Task: estimate the ML-r²SCAN with HSE06 band edges result for a vanadium monovacancy in wakefieldite-(Nd) (VNdO$_{4}$) (remark: further charges may be stable; 4f levels left out).
Answer: donor ionization energy (+/0) 2.12 eV

Q: What does ML-HSE06 hybrid DFT give for a dysprosium substitutional on gallium in ordered AgIn$_{0.5}$Ga$_{0.5}$S$_{2}$ (I-4) (remark: further charges may be stable; 4f levels left out)?
A: The donor ionization energy (+/0) is 1.83 eV.

Task: estimate the ML-r²SCAN with HSE06 band edges result for the phosphorus self-interstitial in ordered InAs$_{0.5}$P$_{0.5}$ (R3m) (remark: further charges may be stable).
Answer: donor ionization energy (+/0) 0.26 eV

Task: estimate the ML-DD-RSH-CAM result for Cl on O's site in PtP2O6 (Pmna) (remark: further charges may be stable).
Answer: donor ionization energy (+/0) 2.88 eV

Task: estimate the ML-HSE06 hybrid DFT result for the tellurium self-interstitial in ordered CdTe$_{0.5}$Se$_{0.5}$ (P-4m2) (remark: further charges may be stable).
Answer: donor ionization energy (+/0) 1.02 eV

Q: What does ML-HSE06 hybrid DFT give for a nickel substitutional on silver in Ag$_{3}$BO$_{3}$ (R-3c) (remark: further charges may be stable)?
A: The donor ionization energy (+/0) is 0.79 eV.

Q: What does ML-HSE06 hybrid DFT give for a chlorine substitutional on oxygen in Al$_{4}$SiO$_{8}$ (C2/m) (remark: further charges may be stable)?
A: The donor ionization energy (+/0) is 1.27 eV.

Q: What does ML-HSE06 hybrid DFT give for an aluminum substitutional on magnesium in ordered Mg$_{0.5}$Zn$_{0.5}$O (Pmc2$_{1}$) (remark: further charges may be stable)?
A: The donor ionization energy (+/0) is 0.06 eV.

Q: What does ML-HSE06 hybrid DFT give for a dysprosium substitutional on cadmium in ordered Mg$_{0.5}$Cd$_{0.5}$O (Cm) (remark: further charges may be stable; 4f levels left out)?
A: The donor ionization energy (+/0) is 0.07 eV.

Task: estimate the ML-r²SCAN+rVV10 with HSE06 band edges result for a tin substitutional on indium in ordered InAs$_{0.75}$P$_{0.25}$ (P-43m) (remark: further charges may be stable).
Answer: donor ionization energy (+/0) 0.00 eV

Task: estimate the ML-HSE06 hybrid DFT result for the F_O defect in MgCuO2 (P3m1) (remark: further charges may be stable).
Answer: donor ionization energy (+/0) 0.81 eV

Task: estimate the ML-HSE06 hybrid DFT result for C on O's site in ZrO3 (P21/m) (remark: further charges may be stable).
Answer: donor ionization energy (+/0) 1.96 eV

Task: estimate the ML-HSE06 hybrid DFT result for Se on Ga's site in AgGa5Se8 (P-42m) (remark: further charges may be stable).
Answer: donor ionization energy (+/0) 1.22 eV

Task: estimate the ML-r²SCAN with HSE06 band edges result for Cr vacancy in Ba7Zr(CrO3)6 (R-3) (remark: further charges may be stable).
Answer: donor ionization energy (+/0) 3.12 eV

Q: What does ML-r²SCAN with HSE06 band edges give for interstitial O in MgO (R3m) (remark: further charges may be stable)?
A: The donor ionization energy (+/0) is 4.92 eV.

Task: estimate the ML-HSE06 hybrid DFT result for F on S's site in CuAl3InS5 (P1) (remark: further charges may be stable).
Answer: donor ionization energy (+/0) 0.70 eV